Values estimated by a neural network for real and hypothetical materials

ordered Cu₂In₂.₅Ga₀.₅(100) (P4/m); ML-r2SCAN; E_vac − E_F 4.22 eV
RuFe(010) (Pnma); ML-r2SCAN; E_vac − E_F 4.69 eV
Co₂Mn(111) (Cmcm); ML-r2SCAN; E_vac − E_F 4.22 eV
Zn₇Nb₃₃(101) (P2₁/m); ML-r2SCAN; E_vac − E_F 3.97 eV
Ga₅Au₂Ca(101̄) (C2/m); ML-r2SCAN; E_vac − E_F 3.97 eV
MoTh₅S₄(001) (Immm); ML-r2SCAN; E_vac − E_F 2.43 eV
Ga₃NiCa₄(001) (Pmm2); ML-r2SCAN+rVV10; E_vac − E_F 2.62 eV
In₂IrPd(101̄0) (P3̄m1); ML-r2SCAN; E_vac − E_F 4.24 eV
Os2AlSb (Pmc21), (111) surface; ML-r2SCAN; E_vac − E_F 4.64 eV
PtMg₃(211) (Pm3̄m); ML-r2SCAN; E_vac − E_F 3.63 eV
Zr₅Pt₂C₄(0001) (P3̄m1); ML-LDA; E_vac − E_F 4.53 eV
Au₅Cu₄Mn(102) (P4/mmm); ML-r2SCAN; E_vac − E_F 4.77 eV
BiZr₂B₆(303̄2) (P6/mmm); ML-r2SCAN; E_vac − E_F 4.01 eV
Ni5Zn2Fe5 (Pmn21), (100) surface; ML-r2SCAN+rVV10; E_vac − E_F 4.81 eV
LaNa2S (Cmcm), (001) surface; ML-r2SCAN; E_vac − E_F 2.61 eV
Cr₂CeB₆(001) (Immm); ML-PBEsol; E_vac − E_F 3.05 eV